Estimates for ideal, clean interfaces

{"formula": "Ti8C5(01-12)/ZnGa2O4(100) junction", "xc": "ML-predicted r2SCAN+rVV10", "remark": "this method failed a lab check: work of separation", "work of separation per unit area [J/m2]": 3.63}
{"formula": "GdNbO4(010)/CaGeN2(110) junction", "xc": "ML-predicted r2SCAN+rVV10", "work of separation per unit area [J/m2]": 1.34}
{"formula": "HfGe2(021)/Fe3Si(110) junction", "xc": "ML-predicted r2SCAN+rVV10", "work of separation per unit area [J/m2]": 2.84}
{"formula": "Pt2Ge3(100)/TmIn3(100) junction", "xc": "ML-predicted r2SCAN+rVV10", "work of separation per unit area [J/m2]": 2.51}
{"formula": "Cr3C(010)/SrHg(110) junction", "xc": "ML-predicted r2SCAN+rVV10", "work of separation per unit area [J/m2]": 2.6}
{"formula": "In(101)/AgAlSe2(101) junction", "xc": "ML-predicted r2SCAN+rVV10", "remark": "this method failed a lab check: work of separation", "work of separation per unit area [J/m2]": 0.8}
{"formula": "LiPd(10-10)/Ta2C(0001) junction", "xc": "ML-predicted r2SCAN+rVV10", "work of separation per unit area [J/m2]": 4.25}
{"formula": "Pm-3m TaIr3(100) on Fm-3m Al(110)", "xc": "ML-predicted r2SCAN+rVV10", "work of separation per unit area [J/m2]": 5.68}